| Crystal | Symmetry | Case | Functional | E_form [eV] |
|---|---|---|---|---|
| InTi7C8 | Fm-3m | neutral C vacancy, C-rich | ML-r2SCAN | -0.5 |
| Al26N27Zn | F-43m | neutral V(N) defect, under nitrogen-rich conditions | ML-r2SCAN | 1.2 |
| Ba3Gd2O6 | I4/mmm | neutral O vacancy, O-rich | ML-r2SCAN | 6.0 |
| Ga9Ir3Pr2 | Cmcm | neutral V(Ga) defect, under gallium-rich conditions | ML-r2SCAN | 1.8 |